| compound | space group | system | functional | remark | result |
|---|---|---|---|---|---|
| hexagonal AlTc2 | P63/mmc | - | ML-r²SCAN | - | resistivity ρ at 300 K 50 μΩ cm |
| C6H11BrN2O | P-1 | - | ML-HSE | - | estimated electronic band gap 4.91 eV |
| monoclinic Y2Pt3Si | P21 | - | ML-GGA-PBEsol | - | resistivity ρ at 300 K 72 μΩ cm |
| orthorhombic Hg2ZnS3 | Cmc21 | Ni(Hg), growth conditions most conducive to defect formation | ML-r2SCAN with HSE06 band edges | further charges may be stable | E_form (E_F at midgap) 0.45 eV |